Values estimated by a neural network for possibly hypothetical materials (not first-principles results):

AgY5Te8 (space group No. 216) | ML-r²SCAN+rVV10 | ⟨ωph⟩ 107 1/cm
CaAu5Sr2 (space group No. 71) | ML-DFT-r2SCAN | R(450 nm) 48.9 %
Ag2ScF5 (space group No. 62) | ML-r²SCAN + spin-orbit coupling | r2SCAN gap with SOC 2.32 eV
Ba2RuAuGa6 (space group R-3m) | ML-DFT-r2SCAN | interband contribution to ε2 at 1 eV 33.4
Sr3Ta2Si2N8 (space group Pca21) | ML-DFT-r2SCAN | net magnetic moment μ 0.000 μB per atom
VPd2Pt4 (space group No. 225) | ML-DFT-r2SCAN | visible transmittance T_vis at a film thickness of 10 nm 14.6 %
Y6TiAu3 (space group No. 14) | ML-DFT-r2SCAN | DOS at EF 0.73 per eV per atom
AgTeO2(PO3) (space group No. 60) | ML-DFT-r2SCAN | largest gap in the phonon spectrum 163 1/cm